| Compound | Symmetry | Case | Functional | Remark | Result |
|---|---|---|---|---|---|
| MgTl2O4 | P4122 | - | ML-r²SCAN | - | mean linear thermal expansion at 300 K 8 ppm/K |
| GaY₂N₃ | Cc, No. 9 | Nᵢ center | ML-r2SCAN with HSE06 band edges | further charges may be stable | transition level above valence band (0/-1) 1.7 eV |
| Ba4PtSe3 | Pm-3m | - | ML-r2SCAN+rVV10 | without LO-TO splitting | top optical phonon 128 cm-1 |
| MgHgO₂ | C2/c, No. 15 | for T = 300 K | ML-r²SCAN | - | isotopically pure lattice thermal conductivity 11 W/(m K) |
| a-In₂O₃-Ga₂O₃-SnO₂-ZnO (25.8 mol% In₂O₃, 25.8 mol% Ga₂O₃ and 12.1 mol% ZnO, balance SnO₂) | - | - | ML-r2SCAN+rVV10 | a learned potential made the glass | density 6.3 g/cm³ |
| Sr₅As₃F | I4/mcm, No. 140 | - | ML-r2SCAN+rVV10 | - | mean electron mass 0.3 m_e |
| Mg₅MnV₂O₈(1 1 0) surface | P4mm, No. 99 | from the bulk band edges | ML-r2SCAN+U | - | ionization energy 2.7 eV |
| KHSeO3 | P-1 | (001) surface | ML-r²SCAN | - | ionization energy 6.1 eV |
| Y5Si3 on Ga2AsSb(001) | - | - | ML-r2SCAN with HSE06 band edges | this method failed a lab check | electron barrier -0.1 eV |
| Cu₂CdGeTe₂Se₂ | C2, No. 5 | Hᵢ center | ML-HSE | further charges may be stable | transition level above valence band (+1/0) 0.7 eV |
| Ge₂As₂Te₅ (0001) [P3̄m1]/ZnF₂ (101) [P4₂/mnm], coincidence cell 3 | - | - | ML-r2SCAN+rVV10 | this method failed a lab check | work of separation 0.3 J/m² |
| tricobalt tetrasulfide | P4/m, No. 83 | Co–S antisite pair, charge: 0 | ML-r²SCAN | - | energy to exchange two nearby atoms 5.0 eV |
| Au (110) [Fm3̄m]/GaN (110) [F4̄3m], coincidence cell 2 | - | - | ML-r2SCAN+rVV10 with HSE06 band edges | this method failed a lab check | electron barrier 1.2 eV |
| C₂₂H₂₂Li₄MoO₄ | P1̄, No. 2 | - | ML-r2SCAN+rVV10 | - | mean electron mass 17 m_e |
| BAs (001) with an YSe overlayer | - | - | ML-r2SCAN with HSE06 band edges | this method failed a lab check | electron barrier 1.7 eV |
| Ga₆SiAu₂(101̄0) surface | R3, No. 146 | - | ML-r²SCAN | - | work function 4.3 eV |
| Sc₃CuS(1 9 0) surface | Cmcm, No. 63 | - | ML-rev-vdW-DF2 | - | work function 3.5 eV |
| Pb₂CaUS₆ | P2₁/c, No. 14 | - | ML-r²SCAN | - | bulk modulus 45 GPa |
| ZrO₂ covered by Rh₃Zn, with 4.5 interfacial O atoms per nm² | - | - | ML-r²SCAN | a learned potential made the glass | unrelaxed work of separation 2.5 J/m² |
| a-Ge₁₆Sb₂₅Te₅₉ | - | - | ML-r2SCAN with HSE06's shift | a learned potential made the glass; this method failed a lab check | predicted Tauc gap 0.6 eV |
| c-BN (001) with a Sb overlayer | - | - | ML-r²SCAN | - | interface energy 4.7 J/m² |
| LaMg (100) [Pm3̄m]/Tb (101̄0) [P6₃/mmc] | - | - | ML-r2SCAN+rVV10 | this method failed a lab check | work of separation 1.8 J/m² |
| a-SiO₂/a-HfO₂ heterostructure with a ternary oxide interlayer of 75 cation% Mn and 25 cation% Sr | - | - | ML-r²SCAN | a learned potential made the glass; this method failed a lab check; the HfO2 is largely crystalline | threshold shift -0.62 V |
| Ni₄GdO(BO₃)₃ | Cm, No. 8 | - | ML-HSE | - | electronic permittivity 3.5 |